Approximate values from a learned model for known or invented materials

With ML-r2SCAN+rVV10, quasi-harmonic to first order, we obtain for Ni3As (I-4) a r2SCAN-calculated average linear thermal expansivity at T = 300 K of 12 10⁻⁶/K.

With ML-r²SCAN, we obtain for LaRh on top of a-ZrO2 (remark: a learned potential made the glass) a work per unit area to separate the interface without relaxation of 3.1 J/m².

Calculations on V_{Sn} (q = 0) in SnAg2La (P4/mmm, #123) (Sn-rich) with ML-r²SCAN yield a formation enthalpy of 1.8 eV.

Calculations on Hg2Ti (P-1, #2) with ML-r²SCAN yield a Drude plasma frequency of 3.2 eV.

Calculations on Cu2NiSbPdPt (P3m1) with ML-r²SCAN yield an incompressibility of 169 GPa.

With ML-r2SCAN+rVV10 with HSE06 band edges, we obtain for the Cd (10-10)/1L-ZrS2 junction (remark: this method failed a lab check) an electron Schottky barrier of 0.3 eV.

With ML-r2SCAN+rVV10, we obtain for Nb (100) grown on MgTi2O5 (001) (remark: this method failed a lab check) a work of interfacial separation of 2.3 J/m².

With ML-r²SCAN, we obtain for RuOsVMg (P2221, #17) an incompressibility of 215 GPa.